Estimated by a model fitted to DFT

According to surrogate HSE06, Ba occupying one Al site directly beside Fe occupying one Al site in wurtzite AlN has a pair binding energy for a Fermi level at mid-gap of 0.32 eV.
According to ML-predicted HSE06, F on O's site next to Re on Ga's site in beta-Ga2O3 [C2/m] has a complex binding energy, F_O(+1) + Re_Ga(+2) → F_O–Re_Ga(+3) of -1 eV.
According to surrogate HSE06, the Na_Zr-Se_O pair in monoclinic ZrO2 [P21/c] has a binding energy associated with Na_Zr(-3) + Se_O(0) → Na_Zr–Se_O(-3) of 0.64 eV.
At the ML-predicted HSE06 level, a K_i interstitial beside a Mo atom occupying a Hf site in HfO2 [Pca21] (remark: shallow levels aren't counted) shows a +3/+2 level relative to the VBM of 2.61 eV.
According to ML-predicted r2SCAN, the interstitial B atom [-1] in Y3Al5O12 [Ia-3d] (garnet) has an activation energy for migration of 1.33 eV.
According to ML-HSE06, Al on Si's site next to Zn on Si's site in 3C-SiC has a binding energy of the complex formed via Al_Si(-1) + Zn_Si(-2) → Al_Si–Zn_Si(-3) of -1.02 eV.
At the ML-estimated HSE06 level, Mg on Al's site next to interstitial Na in theta-Al2O3 shows a charge-conserving binding energy for Mg_Al(-1) + Na_i(+1) → Mg_Al–Na_i(0) of 0.76 eV.
At the ML-HSE06 level, one Sr atom in place of a host Ga atom and the As-on-N substitution on neighbouring sites in wurtzite GaN [P63mc] (remark: shallow levels aren't counted) shows a +2/+1 transition level relative to the CBM (downward) of 2.77 eV.
At the surrogate HSE06 level, Te at an O site next to a K atom at an interstitial site in fluorite CeO2 shows an association energy for Te_O(-2) + K_i(+1) → Te_O–K_i(-1) of 0.6 eV.
According to ML-estimated HSE06, Be occupying one B site as a nearest neighbour of Zr on the B sublattice in hexagonal BN has a binding energy of the pair in charge state -2 of -0.28 eV.
At the estimated HSE06 level, the Si_Sn-Sr_Sn complex in cassiterite (SnO2) (remark: shallow levels aren't counted) shows a depth of the 0/-1 level below the CBM of 1.73 eV.
According to ML-HSE06, a Cl_i interstitial beside a Li_Si substitution in diamond cubic Si [Fd-3m] (remark: shallow levels aren't counted) has a (+1/0) level measured from the valence band maximum of 0.17 eV.
At the estimated HSE06 level, the 1NN complex of the Ga_Ge substitutional defect with Cu at a site normally held by Ge in α-quartz GeO2 [P3121] shows a fixed-charge binding energy (q = -3) of -0.97 eV.
At the ML-HSE06 level, the B_Ga–V_Ga complex [0] in GaSb [F-43m] (zinc-blende) shows a migration barrier of 2.28 eV.
At the estimated HSE06 level, Ca on Zn's site next to Si on Zn's site in zinc-blende ZnS shows a pair binding energy at total charge +2 of 0.22 eV.
According to ML-predicted r2SCAN, interstitial As diffusion in ZnO [P63mc] (wurtzite, charge +5) has a diffusion barrier of 1.97 eV.
At the ML-HSE06 level, a nearest-neighbor pair of a Se_O substitution and Nb substituting for In in crystalline InGaZnO4, with Ga and Zn ordered in rows shows a complex binding energy with E_F at the conduction band's bottom of -0.02 eV.
According to ML-estimated HSE06, mobile interstitial In in the +3 charge state in CdTe [F-43m] (zinc-blende) has an activation energy for migration of 0.99 eV.
According to ML-predicted r2SCAN, La_i [+3] in bulk 2H-WS2 has an energy barrier for diffusion (excluding formation) of 1.59 eV.
According to ML-estimated r2SCAN, diffusing Mn interstitials in charge state +1 in SnO (tetragonal) has a migration barrier of 0.55 eV.
According to estimated HSE06, the C_i defect adjacent to Mg at a site normally held by Y in bixbyite Y2O3 has a binding energy (attraction positive) for Mg_Y(-1) + C_i(-2) → Mg_Y–C_i(-3) of -0.29 eV.
At the ML-HSE06 level, one Zn atom in place of a host Hf atom immediately neighbouring Mg substituting for Hf in zircon-type HfSiO4 shows a pair binding energy at total charge 0 of 0.87 eV.
At the ML-HSE06 level, the Cu_i-Li_i pair in alpha-quartz SiO2 [P3221] shows a fixed-charge binding energy for Cu_i(+2) + Li_i(+1) → Cu_i–Li_i(+3) of -1.48 eV.
At the ML-HSE06 level, the 1NN complex of S at a site normally held by C with an interstitial Cr atom in diamond (remark: shallow levels aren't counted) shows a transition level for -1/-2 relative to the VBM of 5.28 eV.